Values estimated by a neural network for materials that may not exist (not first-principles results):

Within ML-r2SCAN+rVV10, a CuZn (110)/titanium dioxide (100) (rutile structure) stack (remark: this method failed a lab check) is found to have an interfacial work of separation of 0.62 J/m².
The (111) surface of FeCu7 (space group Fm-3m) was studied in ML-RPBE, where its adsorption energy of atomic sulfur at the GGA-RPBE level equals -1.35 eV.
Within ML-r2SCAN+rVV10, Ba3GeP4 (space group Pnma) is found to have a m_h of 0.78 m₀.
A Zn-on-Ag antisite in stannite Ag2ZnSiS4 (under the most favorable growth conditions for the defect) was studied in ML-r2SCAN with HSE06 band edges (remark: further charges may be stable), where its midgap formation energy equals 0.70 eV.